{"formula": "amorphous Ge0.47Te0.38Sb0.15", "xc": "ML-r2SCAN+D3", "remark": "a learned potential made the glass", "formation energy [eV per atom]": 0.06}
{"formula": "amorphous Ge18Sb14As3Se30Te35", "xc": "ML-r2SCAN+D3", "remark": "a learned potential made the glass", "formation energy [eV per atom]": -0.06}
{"formula": "amorphous Al0.42Ta0.4Si0.18O1.99", "xc": "ML-r²SCAN", "remark": "a learned potential made the glass", "formation energy [eV per atom]": -3.00}
{"formula": "amorphous Si47Ta36Mg17 oxide", "xc": "ML-r²SCAN", "remark": "a learned potential made the glass", "formation energy [eV per atom]": -2.94}
{"formula": "amorphous S0.72Ge0.2Te0.08", "xc": "ML-r2SCAN+D3", "remark": "a learned potential made the glass", "formation energy [eV per atom]": -0.12}
{"formula": "amorphous Se0.6As0.22S0.1Si0.08", "xc": "ML-r2SCAN+D3", "remark": "a learned potential made the glass", "formation energy [eV per atom]": -0.11}
{"formula": "amorphous La0.52Al0.4Sr0.08O1.46", "xc": "ML-r²SCAN", "remark": "a learned potential made the glass", "formation energy [eV per atom]": -3.39}
{"formula": "amorphous Si15Ga12Te62S11", "xc": "ML-r2SCAN+D3", "remark": "a learned potential made the glass", "formation energy [eV per atom]": -0.15}
{"formula": "amorphous Mg65Sb35 oxynitride with 21% N", "xc": "ML-r²SCAN", "remark": "a learned potential made the glass", "formation energy [eV per atom]": -2.01}
{"formula": "amorphous Se0.61Ge0.23Si0.16", "xc": "ML-r2SCAN+D3", "remark": "a learned potential made the glass", "formation energy [eV per atom]": -0.27}
{"formula": "amorphous As26Ge5Se69", "xc": "ML-r2SCAN+D3", "remark": "a learned potential made the glass", "formation energy [eV per atom]": -0.03}
{"formula": "amorphous Se0.75Sb0.21S0.04", "xc": "ML-r2SCAN+D3", "remark": "a learned potential made the glass", "formation energy [eV per atom]": -0.03}
{"formula": "amorphous Al0.67La0.23Ta0.07Ga0.03O1.57", "xc": "ML-r²SCAN", "remark": "a learned potential made the glass", "formation energy [eV per atom]": -3.26}
{"formula": "amorphous Ge23S48Te29", "xc": "ML-r2SCAN+D3", "remark": "a learned potential made the glass", "formation energy [eV per atom]": -0.13}
{"formula": "amorphous Te0.4Se0.39Ge0.12Sb0.09", "xc": "ML-r2SCAN+D3", "remark": "a learned potential made the glass", "formation energy [eV per atom]": -0.03}
{"formula": "amorphous Se0.62As0.31Ge0.07", "xc": "ML-r2SCAN+D3", "remark": "a learned potential made the glass", "formation energy [eV per atom]": -0.06}
{"formula": "amorphous aluminum silicon oxynitride (Al0.59Si0.41O0.906N0.532)", "xc": "ML-r²SCAN", "remark": "a learned potential made the glass", "formation energy [eV per atom]": -2.27}
{"formula": "amorphous Se0.55As0.32Ge0.13", "xc": "ML-r2SCAN+D3", "remark": "a learned potential made the glass", "formation energy [eV per atom]": -0.07}
{"formula": "amorphous S0.63As0.21Ga0.16", "xc": "ML-r2SCAN+D3", "remark": "a learned potential made the glass", "formation energy [eV per atom]": -0.27}
{"formula": "amorphous Si53Sc20La21Ta6 oxide", "xc": "ML-r²SCAN", "remark": "a learned potential made the glass", "formation energy [eV per atom]": -3.25}
{"formula": "amorphous Te0.41Se0.39Sb0.2", "xc": "ML-r2SCAN+D3", "remark": "a learned potential made the glass", "formation energy [eV per atom]": -0.02}
{"formula": "amorphous silicon aluminum oxynitride (Si0.54Al0.46O0.979N0.527)", "xc": "ML-r²SCAN", "remark": "a learned potential made the glass", "formation energy [eV per atom]": -2.27}
{"formula": "amorphous Ge22Sb21S57", "xc": "ML-r2SCAN+D3", "remark": "a learned potential made the glass", "formation energy [eV per atom]": -0.20}
{"formula": "amorphous As44Ga8Se29Te19", "xc": "ML-r2SCAN+D3", "remark": "a learned potential made the glass", "formation energy [eV per atom]": -0.05}